A fitted model's guesses for materials that may not exist

Calculations on CsLiMnO2 [C2/m, monoclinic] with ML-DFT-HSE06 yield an estimated band gap of 3.07 eV.

With ML-DFT-HSE06, we obtain for Bi2CdSe4 [C2/m] an estimated band gap of 1.28 eV.

Calculations on Na3ReTe2Cl18 [Ibca] with ML-DFT-HSE06 yield an estimated band gap of 1.48 eV.

With ML-DFT-HSE06, we obtain for RbCs2InAs2 [Ibam] an estimated band gap of 1.16 eV.

Calculations on Tl3MnTe4 [I-43m, cubic] with ML-DFT-HSE06 yield an estimated band gap of 0.00 eV.

With ML-DFT-HSE06, we obtain for Na3VSe3S [R3m, rhombohedral] an estimated band gap of 2.16 eV.

With ML-DFT-HSE06, we obtain for NaLi2H24N9 [C222_1, orthorhombic] an estimated band gap of 4.48 eV.

Calculations on TlBi2B5Te12 [Pnma, orthorhombic] with ML-HSE06+D3 yield an estimated band gap of 1.18 eV.

With ML-HSE06+D3, we obtain for Ge13Mo12Se24S26 [P-6] an estimated band gap of 1.38 eV.

With ML-DD-RSH-CAM, we obtain for BeSiN2 [I-42d, tetragonal] an estimated band gap of 5.81 eV.

With ML-DFT-HSE06, we obtain for RbSr2AsI2 [P-6m2, hexagonal] an estimated band gap of 2.13 eV.

Calculations on Hf3Zn3Cu6Te12P4S6 [P-1] with ML-DFT-HSE06 yield an estimated band gap of 1.04 eV.

With ML-DFT-HSE06, we obtain for Ba6TiGe2Te2Se4S6 [P-1, triclinic] an estimated band gap of 1.96 eV.

With ML-DFT-HSE06, we obtain for Na2Tb2H7Cl [P2_1/m, monoclinic] (remark: 4f levels left out) an estimated band gap of 2.96 eV.

Calculations on Na2PbO4 [P1, triclinic] with ML-DFT-HSE06 yield an estimated band gap of 2.26 eV.

With ML-DFT-HSE06, we obtain for Y(NO3)3·6H2O [C2/c, monoclinic] an estimated band gap of 5.66 eV.

Calculations on KRbNiCl4 [P21/m] with ML-DFT-HSE06 yield an estimated band gap of 4.39 eV.

With ML-DD-r2SCANH with spin-orbit coupling, we obtain for BaCu2SnSe4 [Ama2, orthorhombic] an estimated band gap of 1.53 eV.

With ML-DFT-HSE06, we obtain for Cd2P2O7 [Fd-3m, cubic] an estimated band gap of 3.74 eV.

With ML-DFT-HSE06, we obtain for CoZrF6 [P1, triclinic] an estimated band gap of 5.05 eV.

Calculations on AgGaTeSe [I212121] with ML-DFT-HSE06 yield an estimated band gap of 1.32 eV.

Calculations on Nb2PdS4 [R-3m] with ML-DFT-HSE06 yield an estimated band gap of 0.00 eV.

Calculations on TaF5 [Pmc21] with ML-DFT-HSE06 yield an estimated band gap of 7.84 eV.

Calculations on Tl2MoO(O2)F4 [Cmc21] with ML-DFT-HSE06 yield an estimated band gap of 3.16 eV.